Estimated by a model fitted to DFT

monoclinic hafnium dioxide (P2_1/c, no. 14), In(Hf)–Mo(Hf) center by ML-HSE06 => binding energy (positive if they attract) (In_Hf(0) + Mo_Hf(+2) → In_Hf–Mo_Hf(+2)) 0.16 eV
4H-carborundum, F(Si)–Se(Si) center by surrogate HSE06 => binding energy (positive if they attract) (F_Si(-1) + Se_Si(0) → F_Si–Se_Si(-1)) 2.02 eV